Estimates, from a fitted model

ML-estimated band gap [eV]:
Ag0.01Cu0.99InSe2 = 1.01
KP3Sn2 = 1.35
Dy5.52Er0.48MgSi2Se14 = 1.98
Lu0.9Rh0.1PO4 = 4.67
Ba2Tl1.75Bi0.25Se5 (P2_1, #4) = 1.30
Sb1.47In0.53Se3 = 1.07
CaLa4S16Sc6 = 1.99
Ba2Ho2O8Te = 4.25
CsO10Te4Y = 3.49
CoO2Sc = 2.60
CaCo2Fe4O30P8 = 2.32
Cs0.95Rb0.05YHgSe3 = 2.51
Yb0.06Tm0.94RhFe2O6 = 1.32
Ba0.5Pb0.5MgBiF (P4/nmm) = 0.34
Cs2AgBiBr2.5I3.5 = 2.07
Al2O6Zn = 5.89
Dy1.7Y0.3O3 = 5.22
La6O12Se = 3.74
La0.05Sm0.95NbO4 = 4.78
CdSe0.82S0.18 = 1.78
Ag3Na2S7Yb3 = 1.85
CrCsO8W2 = 2.45
SrIr4In1.95Sn0.05Ge4 = 0.23
HfLa2Se5 = 0.97